Rough figures, taken from calculations and perturbed at random.

The (-1/-2) defect level below the bottom of the conduction band that approximate HSE06 assigns to Ca on Hf's site next to Sr on Hf's site in monoclinic HfO2 (P21/c) (remark: the host may rearrange around Ca_Hf–Sr_Hf(-1); the host may rearrange around Ca_Hf–Sr_Hf(-2)) is 4.65 eV.
This section concerns zinc incorporated on the tin sublattice in tetragonal rutile stannic oxide, whose (0/-1) defect level below the bottom of the conduction band in approximate HSE06 is about 2.3 eV.
Using approximate HSE06, we find that the (+1/0) defect level below the bottom of the conduction band for aluminum incorporated on the silicon sublattice in tetragonal hafnium orthosilicate (HfSiO4) (I41/amd, No. 141) is 6.87 eV.
We report the approximate HSE06 (0/-1) defect level below the bottom of the conduction band for calcium incorporated on the gallium sublattice paired with cadmium incorporated on the gallium sublattice in gallium(III) nitride (GaN) as 2.9 eV.
We report the approximate HSE06 (-4/-6) defect level below the bottom of the conduction band for carbon incorporated on the aluminum sublattice paired with germanium incorporated on the aluminum sublattice in sapphire (aluminium oxide) (remark: C_Al–Ge_Al(-4) can rearrange into a lower defect; C_Al–Ge_Al(-4) has rearranged away from the named sites; the host may rearrange around C_Al–Ge_Al(-4); C_Al–Ge_Al(-4) may not be converged; C_Al–Ge_Al(-6) has rearranged away from the named sites; some electrons of C_Al–Ge_Al(-6) may be the host's own; C_Al–Ge_Al(-6) may not be converged) as 0.4 eV.
With approximate HSE06, the (0/-1) defect level below the bottom of the conduction band for niobium incorporated on the tungsten sublattice paired with phosphorus incorporated on the selenium sublattice in 2H-tungsten(IV) selenide is about 1.69 eV.
With approximate HSE06, the (-1/-2) defect level below the bottom of the conduction band for titanium incorporated on the hafnium sublattice paired with an oxygen vacancy defect in monoclinic hafnium dioxide is about 1.12 eV.
